# Output of a DFT surrogate for real and hypothetical materials

- SrZrPbO₅ (space group #74): ML-r2SCAN+U estimated band gap E_g 2.04 eV
- MnSbF₉ (space group #147), Vac_Sb, in the growth that favours it most: ML-r2SCAN+rVV10 with HSE06 band edges (remark: further charges may be stable) defect formation energy with E_F halfway between the VBM and CBM 7.28 eV
- amorphous Si₀.₆₉Ta₀.₂₂Sc₀.₀₉OxNy (N/(N+O) = 0.25): ML-r2SCAN meta-GGA (remark: a learned potential made the glass) per-atom formation energy -2.43 eV per atom
- HfAu₆V₂ (space group #69): ML-r2SCAN meta-GGA incompressibility 150 GPa